Estimated by a model fitted to DFT

ML-r2SCAN+rVV10 predicts that the rock salt-type KBr(110)–Ag(001) interface (remark: this method failed a lab check: a work of adhesion's change between two substrates) has a work of separation of 0.43 J/m². ML-r2SCAN+rVV10 predicts that Sr2ZnN2(001)/KBiS2(11-20) has a work of separation of 0.48 J/m². ML-r2SCAN+rVV10 gives Ir2Si(010)/HfSi2(010) a work of separation of 4.76 J/m². ML-r2SCAN+rVV10 predicts that WC(11-20)/Mo(110) has a work of separation of 5.44 J/m². ML-r2SCAN+rVV10 predicts that TbHg(100)/Cs(110) has a work of separation of 0.61 J/m². ML-r2SCAN+rVV10 predicts that Li2O(111)/SrIn2O4(100) has a work of separation of 1.65 J/m². ML-r2SCAN+rVV10 gives LaMg2(111)/ZrSi2(010) a work of separation of 2.88 J/m². ML-r2SCAN+rVV10 predicts that P-421c Pd4Se(100) on Fm-3m LaH2(110) has a work of separation of 3.09 J/m². ML-r2SCAN+rVV10 predicts that BaMg2Sb2(0001)/CsO(011) has a work of separation of 0.23 J/m². ML-r2SCAN+rVV10 predicts that HfH2(101)/InPO4(001) (remark: this method failed a lab check: work of separation) has a work of separation of 2.1 J/m². ML-r2SCAN+rVV10 predicts that Cs(110)/Nb(110) has a work of separation of 0.71 J/m². ML-r2SCAN+rVV10 gives MgCl2(0001)/MgSe2(110) a work of separation of 0.16 J/m². ML-r2SCAN+rVV10 gives I4/mcm Ni2B(110) on Fd-3m PrPt2(111) a work of separation of 3.58 J/m². ML-r2SCAN+rVV10 predicts that Ta2C(10-10)/Xe(100) (remark: this method failed a lab check: work of separation) has a work of separation of 0.28 J/m². ML-r2SCAN+rVV10 predicts that C2/m As2Te3(001) on Ama2 Sr2GeSe4(010) has a work of separation of 0.41 J/m². ML-r2SCAN+rVV10 gives Cu2SnTe3(010)/Ni3P(100) a work of separation of 1.63 J/m². ML-r2SCAN+rVV10 predicts that InGaP2(100) [zincblende (110)]/LiO(10-10) has a work of separation of 0.31 J/m². ML-r2SCAN+rVV10 gives P63/mmc Zn(0001) on P-6m2 LiPd(10-10) a work of separation of 2.66 J/m². ML-r2SCAN+rVV10 gives P63/mmc CrSb(10-10) on P4/nmm WO3(001) (remark: this method failed a lab check: work of separation) a work of separation of 1.14 J/m². ML-r2SCAN+rVV10 gives Sr3SnO(100)/Fe2B(101) a work of separation of 1.85 J/m². ML-r2SCAN+rVV10 gives PrPt2(100)/ThN(100) a work of separation of 2.34 J/m². ML-r2SCAN+rVV10 gives CuS(0001)/YB6(111) a work of separation of 1.34 J/m². ML-r2SCAN+rVV10 predicts that ZrAl3(101)/Nb3Se4(10-10) has a work of separation of 1.79 J/m². ML-r2SCAN+rVV10 gives HfGe2(010)/Si3Ge(110) [diamond structure (100)] (remark: this method failed a lab check: work of separation) a work of separation of 2.5 J/m². ML-r2SCAN+rVV10 gives NdB6(111)/NaBiO3(0001) (remark: this method failed a lab check: work of separation) a work of separation of 2.88 J/m². ML-r2SCAN+rVV10 predicts that TaC(100)/Nb3B4(001) has a work of separation of 5.53 J/m². ML-r2SCAN+rVV10 gives NdCd(100)/HfTe2(0001) a work of separation of 1.48 J/m². ML-r2SCAN+rVV10 gives Im-3m V(110) on I4/mmm Sr4P2O(101) (remark: this method failed a lab check: work of separation) a work of separation of 1.68 J/m². ML-r2SCAN+rVV10 predicts that KNdTe2(10-14)/cubic ZnS(110) has a work of separation of 0.36 J/m². ML-r2SCAN+rVV10 gives Fm-3m ScS(100) on Pna21 BiInO3(110) (remark: this method failed a lab check: work of separation) a work of separation of 1 J/m². ML-r2SCAN+rVV10 gives the ZrO2(210) (polar orthorhombic hafnia type)–NiAl(110) interface (remark: this method failed a lab check: a work of adhesion's change between two substrates) a work of separation of 1.09 J/m². ML-r2SCAN+rVV10 gives P-3m1 Ti2O(10-10) on R32 Ni3S2(10-11) a work of separation of 4.03 J/m².